B2Co2Mg (Fddd) by ML-r²SCAN -> predicted band gap 0.00 eV